README: all listed values are machine-learned estimates of what the stated method would give and should not be cited as calculations or measurements. Some random noise has been added.

The predicted relaxed separation energy per unit area for an interface holding N at 4.3 atoms per nm² between NiAl(110) and TiB(101) (FeB structure) (remark: this method has passed no lab check, and failed one on pairs that react), using ML-estimated r2SCAN+rVV10, is 2.4 J/m2.
In the case of the Cu(111)/α-cristobalite-type SiO2(101) stack with 3.7 atoms of S per square nanometre between the layers (remark: not checked against measurements), the work of separation (relaxed, with the impurity staying on whichever surface gives the lower energy) from ML-estimated r2SCAN is 0.02 J/m².
Note that the ML-estimated r2SCAN relaxed adhesion energy (work per area to split the interface, minimized over which surface keeps the impurity) for Co(0001) bonded to molybdenum disilicide-type MoSi2(001) with 6.5e14 C atoms per square centimetre in between (remark: not checked against measurements) is 3.9 J/m².
Based on ML-estimated r2SCAN+rVV10, the impurity-modified work of separation for rock salt-type VC(001) covered first with 10.6 atoms/nm² of Mn and then with Au(001) (remark: this method has passed no lab check, and failed one on pairs that react) is estimated at about 3.69 J/m2.
The ML-estimated r2SCAN+rVV10 data give the work of separation for an overlayer of Cr(110) on VSi-ended V3Si(001) (A15 structure) with 6.1 atoms of H per square nanometre at the buried interface (remark: this method has passed no lab check, and failed one on pairs that react) as 3.9 J/m².
For the Pd(111)/tetragonal zirconia-type ZrO2(101) boundary decorated with F at 0.43 monolayer coverage (remark: not checked against measurements), ML-estimated r2SCAN gives the work of adhesion (energy per area to part the interface into relaxed surfaces, leaving the impurity where the energy is lower) as 1.2 J/m2.
Next is the Pt(111)-on-CuAl2-type Ni2B(101) interface carrying 9.4 atoms/nm² of Cl (remark: this method has passed no lab check, and failed one on pairs that react), where ML-estimated r2SCAN+rVV10 puts the relaxed work of separation (cost per unit area of detaching the film, with the impurity on the more favourable face) at about 1.05 J/m².
With ML-estimated r2SCAN, the interfacial work of separation for an overlayer of Ag(001) on Ta-ended Ta2B(001) (CuAl2 structure) with a sheet density of 1.3e15 Cr atoms per cm² at the buried interface (remark: not checked against measurements) is about 2.9 J/m2.
In the ML-estimated r2SCAN description of the Ir(001)/NaF(001) (rock salt structure) boundary decorated with 0.85 ML of Al (remark: not checked against measurements), the film-substrate work of separation (including relaxation, with the impurity remaining on the surface where it is more stable) is 0.4 J/m2.
Based on ML-estimated r2SCAN, the work of separation after relaxation for the Sn(100)/litharge-type SnO(001) boundary decorated with P at an areal density of 13.9 nm^-2 (remark: not checked against measurements) is estimated at 0.0 J/m².
Result for an interface holding Al at a coverage of 0.11 ML between Zn(0001) and W-ended WC(0001) (tungsten carbide structure) (remark: this method has passed no lab check, and failed one on pairs that react), ML-estimated r2SCAN+rVV10 level, work of separation after relaxation: 2.9 J/m2.
ML-estimated r2SCAN | a film of Bi(0001) on Ta-ended aluminium diboride-type TaB2(0001) with Cl at 1.14 monolayer coverage at the interface (remark: not checked against measurements) | relaxed work of separation (impurity left on the energetically preferred surface) | about 0.13 J/m2
Evaluating the relaxed work of separation (cost per unit area of detaching the film, with the impurity on the more favourable face) for K(110) on MoC(10-11) (tungsten carbide structure) with 5.8e14 atoms/cm² of H where the two meet (remark: this method has passed no lab check, and failed one on pairs that react) with ML-estimated r2SCAN+rVV10 gives 0.7 J/m2.
ML-estimated r2SCAN+rVV10 | MoB2(01-12) (rhombohedral MoB2 structure) covered first with a sheet density of 1.0e15 Mn atoms per cm² and then with Ir(111) (remark: this method has passed no lab check, and failed one on pairs that react) | film-substrate work of separation (including relaxation, with the impurity remaining on the surface where it is more stable) | about 5.8 J/m2
Method: ML-estimated r2SCAN; property: relaxed interfacial work of separation; structure: RuAl(110) on orthorhombic perovskite-type LaScO3(001) with Si impurities at 9.7e14 cm⁻² between them (remark: not checked against measurements); value: 1.8 J/m2.
Method: ML-estimated r2SCAN+rVV10; property: film-substrate work of separation (including relaxation, with the impurity remaining on the surface where it is more stable); structure: the interface between W(110) and HfO2(-111) (baddeleyite structure) containing C impurities at 1.4e15 cm⁻² (remark: this method failed a lab check: a work of adhesion's change between two substrates); value: 0.3 J/m2.
In this work, the interfacial work of separation (both surfaces relaxed, impurity retained by the one that binds it more strongly) for a film of Rh(111) on rock salt-type KBr(001) with O impurities at 5.9e14 cm⁻² at the interface (remark: this method failed a lab check: a work of adhesion's change between two substrates) at the ML-estimated r2SCAN+rVV10 level is 0.5 J/m².
